Estimates, from a fitted model

ML-estimated characteristic Debye temperature [K]
LaO13, 242
C₃H₂P₂GdF₄, 268
PrGe₃S, 273
Ti₀.₇₂Ta₀.₂₈C, 766
Li₂Er₂CoSi₂Ir, 311
SmHf₅C₃O, 392
KBi (P4/mmm), 127
Mn₄Sb₃Se, 232
HgCr1.9Ga0.1S4, 244
Dy₃Mg₀.₅Ge₀.₅₂Si₀.₄₈S₇, 302
Ba₃SrRhO₆, 306
LiLu(WO4)2, 328
Cu₁₁P₃, 288
SrCu₁₃, 323
Si₀.₈Te₀.₂O₂ (Pa-3), 468
MgFe2 (Fd-3m), 411
CaSnCo, 275
TiSn₂, 309
NiSe₀.₁₃S₁.₈₇, 410
LuCo₄Sn, 304
AuCrO₂, 342
Gd₂Te₂O₇, 316
Dy₂Se₄V, 239
Cr₁.₃Fe₀.₇As, 353